Surrogate-model predictions

ML-predicted r2SCAN+rVV10 gives cubic YIr2(110) grown on cubic ZrO2(110) (remark: this method failed a lab check: work of separation) a work of interfacial separation of 2.34 J/m2. ML-predicted r2SCAN+rVV10 predicts that cubic Mo(110) grown on hexagonal YB2(10-11) has a work of interfacial separation of 3.53 J/m2. ML-predicted r2SCAN+rVV10 gives hexagonal Nb3S4(10-10) grown on trigonal HfTe2(0001) a work of interfacial separation of 0.94 J/m2. ML-predicted r2SCAN+rVV10 gives orthorhombic LaBO3(011) grown on orthorhombic TlF3(010) a work of interfacial separation of 1.05 J/m2. ML-predicted r2SCAN+rVV10 predicts that orthorhombic ZrSi(001) grown on orthorhombic ZrSi2(001) has a work of interfacial separation of 2.6 J/m2. ML-predicted r2SCAN+rVV10 predicts that tetragonal CoPt(101) grown on triclinic Ca2V2O7(100) (remark: this method failed a lab check: work of separation) has a work of interfacial separation of 1.06 J/m2. ML-predicted r2SCAN+rVV10 predicts that cubic Nb3Sn(100) grown on rhombohedral CdCN2(01-12) (remark: this method failed a lab check: work of separation) has a work of interfacial separation of 1.8 J/m2. ML-predicted r2SCAN+rVV10 gives trigonal Pr2O2S(01-11) grown on tetragonal Tb2O2Te(102) a work of interfacial separation of 1.08 J/m2. ML-predicted r2SCAN+rVV10 gives hexagonal Ti2GaN(0001) grown on tetragonal In(110) a work of interfacial separation of 3.03 J/m2. ML-predicted r2SCAN+rVV10 predicts that Fm-3m Pd(111) on Pmmn RuB2(100) has a work of interfacial separation of 4.35 J/m2. ML-predicted r2SCAN+rVV10 gives tetragonal GeO2(100) grown on cubic NbRuSb(100) a work of interfacial separation of 1.65 J/m2. ML-predicted r2SCAN+rVV10 predicts that P6/mmm MgB2(10-11) on Fm-3m Mg2Si(110) (remark: this method failed a lab check: work of separation) has a work of interfacial separation of 1.87 J/m2. ML-predicted r2SCAN+rVV10 gives cubic TbZn(110) grown on orthorhombic ScAlN2(100) [wurtzite (11-20)] (remark: this method failed a lab check: work of separation) a work of interfacial separation of 1.87 J/m2. ML-predicted r2SCAN+rVV10 predicts that orthorhombic HfSi(110) grown on hexagonal HfB2(0001) has a work of interfacial separation of 4.05 J/m2. ML-predicted r2SCAN+rVV10 predicts that trigonal Nd2O2S(0001) grown on orthorhombic AgCuS(001) has a work of interfacial separation of 1.03 J/m2. ML-predicted r2SCAN+rVV10 gives Pm-3m Ti3AlC(100) on Fm-3m KH(100) (remark: this method failed a lab check: work of separation) a work of interfacial separation of 0.89 J/m2.